Estimated by a model fitted to DFT

ML-estimated r2SCAN+rVV10 gives Ba3Nb2O8(0001) with a LaB6(111) overlayer (remark: this method failed a lab check: work of separation) a separation work of 0.9 J m⁻².
ML-estimated r2SCAN+rVV10 gives TiGa3(112) with a Hf5Ge3(10-10) overlayer a separation work of 3.58 J m⁻².
ML-estimated r2SCAN+rVV10 gives R-3m Ba2NF(01-12) on I4/mmm Rb2HgO2(001) a separation work of 0.62 J m⁻².
ML-estimated r2SCAN+rVV10 predicts that LaCu2(10-11) with an YZn(110) overlayer has a separation work of 2.05 J m⁻².
ML-estimated r2SCAN+rVV10 predicts that fcc Co(110) with a NbPd3(101) overlayer has a separation work of 5.13 J m⁻².
ML-estimated r2SCAN+rVV10 gives LaMg3(111) with a Co2FeAl(111) overlayer a separation work of 3.24 J m⁻².
ML-estimated r2SCAN+rVV10 gives Im-3m Li(110) on Fm-3m SrCl2(111) (remark: this method failed a lab check: work of separation) a separation work of 0.31 J m⁻².
ML-estimated r2SCAN+rVV10 gives Bi2O2Se(112) with a Pt2Si(112) overlayer (remark: this method failed a lab check: work of separation) a separation work of 1.09 J m⁻².
ML-estimated r2SCAN+rVV10 predicts that Sr(10-10) with a Nb3Te(111) overlayer has a separation work of 1.73 J m⁻².
ML-estimated r2SCAN+rVV10 predicts that GdScO3(100) with a ThTe(110) overlayer (remark: this method failed a lab check: work of separation) has a separation work of 1.88 J m⁻².
ML-estimated r2SCAN+rVV10 predicts that BaAgP(0001) with a ScB2(10-11) overlayer (remark: this method failed a lab check: work of separation) has a separation work of 0.77 J m⁻².
ML-estimated r2SCAN+rVV10 gives Fm-3m HfN(100) on R-3m BaGeF6(10-10) (remark: this method failed a lab check: work of separation) a separation work of 1.45 J m⁻².